## interface of Sn with SiGe (Ge content 65.625%) on a (001) GaAs substrate
ML-HSE06 + spin-orbit coupling results
remark: this method failed a lab check
E_v(Sn) - E_v(Si₀.₃₄₃₇₅Ge₀.₆₅₆₂₅): 0.37 eV